Wherever a method is named below, the value is a machine-learned estimate of what it would give, not a calculation or measurement. Some random noise has been added.

For an extra C atom between lattice sites paired with one vanadium atom in an interstitial position at nearest-neighbour distance in HfSiO4 (I41/amd), the ML-estimated HSE06 binding energy (energy released when two neutral defects form a neutral pair) is 4.3 eV.
In the ML-estimated HSE06 description of an extra vanadium atom on the monolayer and a single Au adatom in adjacent positions in the monolayer MoSe2 lattice (remark: all defects neutral), the pair binding energy is about 1.9 eV.
This section concerns Br occupying one As site adjacent to Sb at a site normally held by As in AlAs, whose binding energy (neutral pair relative to its separate neutral parts, positive if bound) in ML-estimated HSE06 is 0.38 eV.
The neutral-state binding energy obtained with ML-estimated HSE06 for the O-on-C substitution paired with a substitutional Mo atom at nearest-neighbour distance in C is 6.2 eV.
We report the ML-estimated HSE06 neutral-pair binding energy for the nearest-neighbour configuration of an interstitial Ta atom and the W_Ge substitutional defect in rutile GeO2 as 1.62 eV.
With ML-estimated HSE06, the neutral-pair binding energy for substitutional H on the O site immediately neighbouring one B atom in an interstitial position in Y2O3 (Ia-3) is about 2.57 eV.
ML-estimated HSE06 binding energy (separated minus paired, all defects neutral) for the Na_i defect in the first coordination shell of the Pt interstitial in 3C-SiC: 3.2 eV.
Result for monolayer WS2 with a single Re atom replacing W sitting right next to the Si_S substitutional defect, ML-estimated HSE06 level, binding energy (neutral pair relative to its separate neutral parts, positive if bound): 1.7 eV.
For Ru substituting for Hf paired with an extra Ni atom between lattice sites at nearest-neighbour distance in HfO2 (P21/c), ML-estimated HSE06 gives the complex binding energy (sum of the two neutral formation energies minus that of the neutral pair) as 4.9 eV.
Here the defect-pair binding energy for a defect pair in CaF2 (Fm-3m) with a vacancy left by a missing F atom next to H on the F sublattice (remark: all defects neutral) is given by ML-estimated HSE06 as about 2.5 eV.
Using ML-estimated HSE06, we find that the neutral-state binding energy for the Al_i defect directly beside one Ru atom in an interstitial position in ZnO (P63mc) is about 1.2 eV.
Estimated binding energy (separated minus paired, all defects neutral) for the nearest-neighbour pair of a single Mo interstitial and an extra Cr atom between lattice sites in La2O3 (P-3m1) (ML-estimated HSE06): about 1.8 eV.
We consider the Ga_Si substitutional defect immediately neighbouring the Cl_C substitutional defect in 4H-SiC, for which the ML-estimated HSE06 neutral binding energy (referenced to the two isolated neutral defects, positive if pairing is favoured) is 4.3 eV.
In this work, the binding energy (cost of moving the two defects far apart, all species neutral) for an extra vanadium atom on the monolayer adjacent to a single Na atom replacing Te in monolayer MoTe2 at the ML-estimated HSE06 level is 0.90 eV.
Entry for monolayer MoS2 in which an empty S lattice site has captured the S adatom: ML-estimated HSE06 pair binding strength (energy by which the neutral pair lies below its separate neutral constituents) = 4.4 eV.
With exchange and correlation described by ML-estimated HSE06, the pair binding energy (neutral charge states, negative if unbound) for one Ru atom in place of a host Y atom with one Pt atom in an interstitial position as its nearest neighbour in Y2O3 is 1.8 eV.
The ML-estimated HSE06 prediction for the pair dissociation energy (energy needed to split the neutral pair into isolated neutral defects) of a single Au interstitial paired with an extra Ru atom between lattice sites at nearest-neighbour distance in wurtzite BeO is about 2.6 eV.
If you need the pair dissociation energy (energy needed to split the neutral pair into isolated neutral defects) for an empty Cd lattice site and the Mg_Cd substitutional defect on neighbouring sites in zinc-blende CdTe, ML-estimated HSE06 gives about 0.5 eV.
